Using Na2Eu2Nb2W2O15? Its ML-estimated thermal conductivity κ is 1.5 W/(m K).